Machine-learning estimates, not calculations

Formula, Case, Functional, Binding energy (positive if they attract) (between neutral defects) [eV]
diamond, manganese on the carbon site beside boron in place of one carbon atom, estimated HSE06, 4.08